Estimates, from a fitted model

# ML-estimated thermal conductivity [W/(m K)]; ML-estimated atomic volume Ω [Å³/atom]
Cs₄P₃S₁₆ is 0.9 30
Sr₀.₃₇Ca₀.₆₃F₂ is 4.0 14.5
CuBi₀.₈Sn₁.₂S₄ is 0.78 22
Li₃EuAgSb₂ is 1.6 23
BaSi₀.₇Ge₀.₃O₃ is 1.9 16.1
LaZn₄Ge₁₂ is 12 19.9
Ca3Zn2Sb2As4Si2 is 1.7 24
Na₄As₂₁I is 1.0 27
HfSAs is 4.0 18.3
Hg₂ZrS₅ is 1.1 23
Fe4PrGa12 is 9 15.9
GeH₂Si₃O₉ is 3.5 11.3
Na₂Co₂.₈₅Ni₀.₁₅H₁₀S₃O₁₈ is 2.0 9.8
Rb₃Sr₃Bi₂As₅ is 0.78 34
LaHO₂ is 4.0 13.0
Er₀.₇₅Ce₂.₂₅Fe₀.₁Ga₁.₆S₇ (No. 173) is 1.1 23
Re₃Se₄I is 1.3 25
GdSc15Ag4Se26 is 1.7 24
ZrS₀.₃₉Se₁.₆₁ (No. 164) is 5.0 25
Al₂Hf₂O₇ is 3.4 10.5
Ga₀.₅Zn₀.₅ is 74 16.9
Si₀.₆In₀.₄ is 11 21
HfSnSe₄ is 2.2 26
SbCoNb is 10 17.3